Learned estimates of DFT results for known or invented materials (not simulated directly).

[ML-r²SCAN+rVV10] Tl₂Se₃ (P6₁, No. 169), temperature: 300: directionally averaged lattice thermal conductivity κ_l at 300 K for a monoisotopic composition (Peierls–Boltzmann equation, r2SCAN) = 0.32 W/m-K
[ML-r²SCAN+rVV10] TiZn₂Te₄ (I-4, No. 82): directionally averaged lattice thermal conductivity κ_l at 300 K for a monoisotopic composition (Peierls–Boltzmann equation, r2SCAN) = 4 W/m-K
[ML-r2SCAN meta-GGA] Dy₃₁SbO₄₈ (R3, No. 146), at T = 300 K: κ_lat without phonon-isotope scattering = 4 W/m-K
[ML-r2SCAN meta-GGA] Pd₂CaSr₇O₁₂ (R32, No. 155), at T = 300 K: κ_lat without phonon-isotope scattering = 4 W/m-K
[ML-r2SCAN meta-GGA] CuSbSe₂ (Pnma, No. 62): directionally averaged lattice thermal conductivity κ_l at 300 K for a monoisotopic composition (Peierls–Boltzmann equation, r2SCAN) = 1.8 W/m-K
[ML-r2SCAN meta-GGA] orthorhombic InLiSe₂: directionally averaged lattice thermal conductivity κ_l at 300 K for a monoisotopic composition (Peierls–Boltzmann equation, r2SCAN) = 5 W/m-K
[ML-r²SCAN+U] Mn₁₀Ba₁₂S₆O₄₅ (Pmc2₁, No. 26), at T = 300 K: κ_lat without phonon-isotope scattering = 0.9 W/m-K
[ML-r2SCAN meta-GGA] Al₂ZnGeN₄ (I-4, No. 82), temperature: 300: directionally averaged lattice thermal conductivity κ_l at 300 K for a monoisotopic composition (Peierls–Boltzmann equation, r2SCAN) = 80 W/m-K
[ML-r²SCAN+U] Ni₂CuSc₄B₂O₁₂ (P-1, No. 2), at T = 300 K: κ_lat without phonon-isotope scattering = 6 W/m-K
[ML-r²SCAN+rVV10] HgTmRbS₃ (Cmcm, No. 63): directionally averaged lattice thermal conductivity κ_l at 300 K for a monoisotopic composition (Peierls–Boltzmann equation, r2SCAN) = 1.3 W/m-K
[ML-r2SCAN meta-GGA] LiMg4GaTeSe2S3 (P-1), temperature: 300: directionally averaged lattice thermal conductivity κ_l at 300 K for a monoisotopic composition (Peierls–Boltzmann equation, r2SCAN) = 4 W/m-K
[ML-r²SCAN+rVV10] Ba₃Te₇Se₃F₄ (P6₃mc, No. 186), at T = 300 K: κ_lat without phonon-isotope scattering = 0.8 W/m-K
[ML-r2SCAN meta-GGA] AlBaLiAs₂ (C2/m, No. 12), at T = 300 K: κ_lat without phonon-isotope scattering = 3.1 W/m-K
[ML-r²SCAN+rVV10] Ba₃SbP (P2₁/c, No. 14): directionally averaged lattice thermal conductivity κ_l at 300 K for a monoisotopic composition (Peierls–Boltzmann equation, r2SCAN) = 0.7 W/m-K
[ML-r2SCAN meta-GGA] Rb₆OTe₂ (P-3m1, No. 164), at T = 300 K: κ_lat without phonon-isotope scattering = 0.6 W/m-K
[ML-r²SCAN+rVV10] Cu₃B₂Te₂P₃Se₉ (Cc, No. 9), at T = 300 K: κ_lat without phonon-isotope scattering = 1.2 W/m-K
[ML-r²SCAN+rVV10] Mo2SeS3 (P3), at 300 K: κ_lat without phonon-isotope scattering = 55 W/m-K
[ML-r²SCAN+rVV10] Cd₂Si₂AsP₃ (C2, No. 5): directionally averaged lattice thermal conductivity κ_l at 300 K for a monoisotopic composition (Peierls–Boltzmann equation, r2SCAN) = 11 W/m-K
[ML-r2SCAN meta-GGA] Mg₂TeO₅ (C2/c, No. 15), at T = 300 K: κ_lat without phonon-isotope scattering = 10 W/m-K
[ML-r²SCAN+rVV10] Ti₂SiGeTe₂Se₆ (P-1, No. 2), at T = 300 K: κ_lat without phonon-isotope scattering = 3 W/m-K
[ML-r2SCAN meta-GGA] La4N2Se3 (C2/c), at 300 K: κ_lat without phonon-isotope scattering = 2.2 W/m-K
[ML-r²SCAN+rVV10] YEuI₃ (C2/m, No. 12): directionally averaged lattice thermal conductivity κ_l at 300 K for a monoisotopic composition (Peierls–Boltzmann equation, r2SCAN) = 1.0 W/m-K
[ML-r2SCAN meta-GGA] Li₃Ag₂H₅C₅O₁₅ (R-3m, No. 166): directionally averaged lattice thermal conductivity κ_l at 300 K for a monoisotopic composition (Peierls–Boltzmann equation, r2SCAN) = 1.0 W/m-K
[ML-r²SCAN+rVV10] Cr₂Mg₂S₅ (P2/m, No. 10): directionally averaged lattice thermal conductivity κ_l at 300 K for a monoisotopic composition (Peierls–Boltzmann equation, r2SCAN) = 8 W/m-K